compound & functional & remark & dielectric constant κ (static) \\
\hline
Ti$_{0.44}$Nb$_{0.26}$Ge$_{0.22}$Y$_{0.08}$O$_{2.09}$ glass & ML-r²SCAN & a learned potential made the glass & 19.7 \\
SiCNH glass (atomic ratio Si:C:N:H = 13:39:14:34, ρ = 2.686 g/cm³) & ML-r²SCAN & a learned potential made the glass & 8.3 \\
Ta$_{0.9}$Zn$_{0.1}$O$_{2.35}$ glass & ML-r²SCAN & a learned potential made the glass & 19.1 \\
Y$_{0.33}$Si$_{0.29}$La$_{0.25}$Li$_{0.13}$O$_{1.51}$ glass & ML-r²SCAN & a learned potential made the glass & 15.1 \\
Al$_{0.41}$P$_{0.33}$Si$_{0.16}$K$_{0.1}$O$_{1.81}$ glass & ML-r²SCAN & a learned potential made the glass & 5.15 \\
amorphous Hf87Al9La4 oxide & ML-r²SCAN & a learned potential made the glass & 18.6 \\
amorphous Si44Zn41Ge15 oxide & ML-r²SCAN & a learned potential made the glass & 7.24 \\
amorphous Si30Ti31Te39 & ML-r²SCAN & a learned potential made the glass & 18.1 \\